Surrogate-model predictions

According to ML-estimated HSE06, a complex of C on the N site and Fe on the Al site in wurtzite AlN has a neutral complex dissociation energy of 0.88 eV.
According to estimated HSE06, the first-neighbour pair formed by the C-on-B substitution and the Ni_i defect in cubic BN has a pair binding energy at total charge +2 of -0.66 eV.
According to surrogate HSE06, the C_i defect next to Ba on the Hf sublattice in monoclinic HfO2 has a reaction energy gain for Ba_Hf(-2) + C_i(-1) → Ba_Hf–C_i(-3) of 0.29 eV.
According to estimated HSE06, a complex of a Li atom at an interstitial site and a Ni interstitial in θ-Al2O3 has a binding energy of the +1 complex of 0.29 eV.
According to ML-predicted HSE06, the H interstitial in the first coordination shell of interstitial K in zinc-blende InP in F-43m has a binding energy (positive if they attract) (H_i(-1) + K_i(+1) → H_i–K_i(0)) of 0.68 eV.
At the ML-predicted HSE06 level, Na substituting for Mg paired with an extra, interstitial Fe atom in rock-salt MgO shows a binding energy (positive if they attract) (Na_Mg(-1) + Fe_i(0) → Na_Mg–Fe_i(-1)) of 0.21 eV.
According to surrogate HSE06, the Nb-on-B substitution and interstitial Na side by side in cubic BAs in F-43m has a binding energy (Fermi level at mid-gap) of 0.3 eV.
According to ML-estimated HSE06, the B_Al-Sc_Al complex in zinc-blende AlAs has a binding energy (positive if they attract) (Fermi level at the valence band's top) of 0.1 eV.
At the surrogate HSE06 level, a nearest-neighbor pair of a missing Zr atom and Al in place of one Zr atom in monoclinic ZrO2 in P21/c shows a binding energy at E_F = the host's own trapped hole's level of 0.73 eV.
At the surrogate HSE06 level, interstitial O beside Mo in place of one Sc atom in cubic Sc2O3 in Ia-3 shows a fixed-charge binding energy (q = +3) of -0.08 eV.
At the surrogate HSE06 level, one B atom in place of a host Ge atom directly beside Na substituting for Ge in zinc-blende SiGe in F-43m (an ordered alloy) shows a pair binding energy for a Fermi level at the valence band's top of 0.7 eV.
According to surrogate HSE06, Be in place of one In atom next to Be replacing an In atom in bixbyite In2O3 has a E_B (neutral) of 0.96 eV.
According to ML-estimated HSE06, the Mg_Ga-Fe_i pair in zinc-blende GaP has a binding energy (positive if they attract) (between neutral defects) of 1.76 eV.
According to ML-HSE06, the C monovacancy immediately neighbouring substitutional Pd on the Si site in 4H-SiC has a defect-pair binding energy for Pd_Si(0) + v_C(+2) → Pd_Si–v_C(+2) of 1.77 eV.
At the ML-HSE06 level, a complex of boron in place of one carbon atom and a manganese interstitial in diamond (C) shows an association energy for B_C(-1) + Mn_i(+1) → B_C–Mn_i(0) of 1.59 eV.
At the ML-HSE06 level, interstitial Co next to interstitial Fe in diamond-cubic Ge in Fd-3m shows a binding energy with the Fermi level at the valence band's top of -0.07 eV.
According to ML-predicted HSE06, a vacancy left by a missing O atom adjacent to one P atom in place of a host Ga atom in InGaZnO4 in P2/m (an ordered alloy) has a binding energy for E_F pinned at the valence band's top of -0.94 eV.
According to surrogate HSE06, P at a site normally held by W immediately neighbouring W at an interstitial site in 2H-WS2 in P63/mmc has a pair binding energy (P_W(-1) + W_i(+2) → P_W–W_i(+1)) of 1.8 eV.
According to ML-predicted HSE06, a complex of Be substituting for W and F occupying one Se site at nearest-neighbour separation in 2H-WSe2 in P63/mmc has a complex binding energy with E_F at the valence band's top of 1.18 eV.
According to ML-predicted HSE06, Co at an interstitial site immediately neighbouring the Zn_Ga substitutional defect in β-Ga2O3 in C2/m has a fixed-charge binding energy (q = +2) of 0.62 eV.
According to ML-predicted HSE06, a B_Si substitution paired with substitutional Ca on the Zr sublattice in zircon-type ZrSiO4 has a binding energy of the neutral pair of 1.17 eV.
At the estimated HSE06 level, the nearest-neighbour pair of one Zn atom in place of a host Si atom and substitutional Ge on the Si site in α-quartz SiO2 shows a stabilization energy of the pair in Ge_Si(0) + Zn_Si(+1) → Ge_Si–Zn_Si(+1) of 0.22 eV.
At the ML-estimated HSE06 level, W substituting for Ge beside substitutional Mg on the Ge sublattice in rutile GeO2 shows a binding energy of the neutral pair of 6.05 eV.
At the ML-HSE06 level, boron replacing an indium atom next to a beryllium atom occupying an indium site in CuAu-I ordered InGaAs2 (an ordered alloy) shows a complex binding energy for total charge -1 of -0.2 eV.
At the ML-HSE06 level, a complex of a Ti_Cu substitution and interstitial sodium in cuprite Cu2O shows a binding energy of the neutral pair of 0.76 eV.
At the estimated HSE06 level, N at a site normally held by O next to the Zn_Al substitutional defect in rhombohedral LaAlO3 in R-3c shows a neutral-state association energy of 1.16 eV.
At the surrogate HSE06 level, the nearest-neighbour pair of the F-on-O substitution and the Mn-on-La substitution in hexagonal La2O3 shows a stabilization energy of the pair in F_O(+1) + Mn_La(-1) → F_O–Mn_La(0) of 0.35 eV.
According to surrogate HSE06, the Li_Zn-P_O complex in wurtzite ZnO has a binding energy (attraction positive) for Li_Zn(-1) + P_O(+3) → Li_Zn–P_O(+2) of 2.57 eV.
At the ML-estimated HSE06 level, a Se_S substitution next to an extra, interstitial fluorine atom in 2H-MoS2 in P63/mmc shows a binding energy when E_F lies at the valence band's top of -0.03 eV.
According to ML-HSE06, the Cu_Zn-Sb_Zn complex in zinc-blende ZnS has a binding energy of the complex formed via Cu_Zn(-1) + Sb_Zn(0) → Cu_Zn–Sb_Zn(-1) of 0.2 eV.
At the surrogate HSE06 level, a nearest-neighbor pair of interstitial H and interstitial C in cubic Y2O3 shows a binding energy of the pair in charge state +3 of 0.28 eV.
At the ML-estimated HSE06 level, K on Zr's site next to W on Hf's site in HfZrO4 in Pc (an ordered alloy) shows a binding energy at E_F = mid-gap of 1.49 eV.